Task: estimate the ML-r2SCAN shifted to the HSE06 gap result for rhombohedral Na₂HfW₃O₁₂ (#166).
Answer: ideal PCE at 0.5 μm absorber thickness (direct transitions only) 0.1 %

Q: What does ML-DFT-r2SCAN give for OAg2Al2 (C2/m)?
A: The reflectivity at 633 nm is 56.4 %.

Task: estimate the ML-DFT-r2SCAN result for monoclinic BaIn₃Al₂ (#12).
Answer: unscreened Drude plasma frequency ħω_p 3.92 eV

Task: estimate the ML-r2SCAN+U result for tetragonal Mg₂ZnMnO₄ (#121).
Answer: magnon bandwidth W 2.02 meV